Surrogate-model predictions for real and hypothetical materials:

Ag3HoO18Tb2Ti6 [Cc] by ML-r2SCAN+SOC (remark: 4f levels left out) → bandgap (r2SCAN, SOC included) 2.11 eV
ordered Y2Te0.5S2.5 [C2/m] by ML-r2SCAN+SOC → bandgap (r2SCAN, SOC included) 0.50 eV
Ba6FGe2P [Pmmn] by ML-r2SCAN+SOC → bandgap (r2SCAN, SOC included) 0.26 eV
Ag3O9RbRe2 [P6_3/mmc] by ML-r2SCAN+SOC → bandgap (r2SCAN, SOC included) 1.82 eV